Task: estimate the ML-r²SCAN result for Hf2ReCo3 (P63/mmc).
Answer: bulk resistivity at room temperature 59 μΩ cm

Task: estimate the ML-r²SCAN result for barium magnesium carbonate (BaMg(CO3)2) (R-3, rhombohedral) (remark: without LO-TO splitting).
Answer: highest-frequency Γ mode without LO–TO splitting 1451 cm^-1

Task: estimate the ML-r2SCAN+rVV10 result for Y2ZrTe4 (C2/m).
Answer: enthalpy of formation -1.46 eV per atom

Q: What does ML-HSE06+SOC give for the Al0.9375In0.0625As/Ga0.3125Al0.6875As interface grown on In0.125Al0.875As(001) (remark: this method failed a lab check)?
A: The band offset VBM(first layer) − VBM(second layer) is -0.16 eV.

Task: estimate the ML-r2SCAN+U result for MgLa2BaO5 (Immm, orthorhombic) (at a temperature of 300 K).
Answer: κ_lat without phonon-isotope scattering 2.34 W/(m·K)

Task: estimate the ML-r²SCAN result for the FePt3/CdTe(001) interface.
Answer: interface energy 1.02 J/m2

Task: estimate the ML-r2SCAN+rVV10 result for monolayer PtSe2 on VTe2.
Answer: work of separation without relaxation 0.29 J/m2

Task: estimate the ML-r2SCAN+rVV10 result for Al(111) [Fm-3m] with a Pd20Te7(01-12) [R-3] overlayer (remark: this method failed a lab check).
Answer: interfacial work of separation 3.04 J/m2

Q: What does ML-r²SCAN give for VK3O3Se (P2_1/m, monoclinic)?
A: The static dielectric constant κ is 7.0.

Task: estimate the ML-GGA-PBEsol result for a (104)-oriented surface of ordered Co3Ge0.5Si0.5 (P4/mmm, tetragonal).
Answer: E_vac − EF 5.02 eV

Task: estimate the ML-r2SCAN+U result for V16Zn15BiO48 (P1, triclinic).
Answer: modulus of rigidity (G) 49 GPa

Q: What does ML-r2SCAN+U give for Ir4Co3V4O17 (C2/c, monoclinic)?
A: The estimated band-gap energy is 0.61 eV.

Task: estimate the ML-r²SCAN result for AgSr3Ba (Cm, monoclinic).
Answer: incompressibility 13.2 GPa

Task: estimate the ML-r²SCAN result for a (111)-oriented surface of AlSrNaSO6 (F-43m, cubic).
Answer: IP 4.83 eV

Q: What does ML-r²SCAN give for Zn2GdGe2 (I4/mmm, tetragonal)?
A: The modulus of rigidity (G) is 23.9 GPa.

Task: estimate the ML-r²SCAN result for Zr6PdB2 (P-62m).
Answer: estimated band-gap energy 0.00 eV

Q: What does an ML model of a dielectric-dependent hybrid+SOC give for the β-In0.5Al0.5GaO3/β-Al0.25In0.25Ga1.5O3 interface grown on β-AlIn0.25Ga0.75O3(−201) (remark: this method failed a lab check)?
A: The band offset VBM(first layer) − VBM(second layer) is 0.29 eV.

Q: What does ML-r²SCAN give for CdNa4OF4 (I4/mmm, tetragonal)?
A: The ion-clamped dielectric constant is 2.49.

Task: estimate the ML-r2SCAN+rVV10 with HSE06 band edges result for the Sn2S3(101) [Pnma]/Y2O3(110) [Ia-3] heterojunction.
Answer: band offset VBM(film) − VBM(substrate) 2.22 eV

Q: What does ML-r2SCAN+rVV10 with HSE06 band edges give for ML PtSe2 in contact with Cr(110) (remark: this method failed a lab check)?
A: The electron barrier height is 1.24 eV.

Q: What does ML-r²SCAN give for the HfC/InAs(001) interface?
A: The interface energy is 0.83 J/m2.

Q: What does ML-r2SCAN+rVV10 give for SnRb2TeS5 (Amm2, orthorhombic) (at a temperature of 300 K)?
A: The κ_lat without phonon-isotope scattering is 0.64 W/(m·K).

Q: What does ML-r²SCAN give for PbIr7Zn7La14O44 (P-1, triclinic)?
A: The electron effective mass is 7.3 m₀.

Q: What does ML-r²SCAN give for Sc16Si3As4IrSe2O6 (Pmmm)?
A: The plasma frequency ωp is 2.30 eV.

Q: What does ML-r²SCAN give for one palladium and one nickel atom with their lattice sites swapped in PdNiGe (P-62m, hexagonal) (charge: 0)?
A: The swap energy ΔE_swap for two nearby atoms is 0.61 eV.

Q: What does ML-r2SCAN+rVV10 give for AgIn5Se8(001) [P-42m] with a NiSi2(110) [Fm-3m] overlayer (remark: this method failed a lab check)?
A: The interfacial work of separation is 0.46 J/m2.

Task: estimate the ML-r2SCAN and r2SCAN+rVV10 result for GaZn2AgS4 (I-42m, tetragonal).
Answer: static dielectric constant κ 8.7

Task: estimate the ML-r²SCAN result for a neutral Ga vacancy in Y2O5Ga5 (Pmmm) (Ga-rich).
Answer: formation energy -0.16 eV

Q: What does ML-r2SCAN+U give for the (01-15) surface of MnTaWO6 (R-3m)?
A: The IP is 5.55 eV.

Q: What does ML-r2SCAN+rVV10 with HSE06 band edges give for the gallium interstitial (Ga_i) in AgLaSrSe2S (Cmcm, orthorhombic) (at the defect's most favorable μ limit) (remark: further charges may be stable)?
A: The defect formation energy E^f for a mid-gap Fermi level is 2.42 eV.

Q: What does ML-r²SCAN give for a (100)-oriented surface of In13Fe (C2/m, monoclinic)?
A: The E_vac − EF is 4.02 eV.

Task: estimate the ML-r2SCAN+rVV10 with HSE06 band edges result for ML GeSe in contact with Td-WTe2 (remark: this method failed a lab check).
Answer: electron barrier height 1.45 eV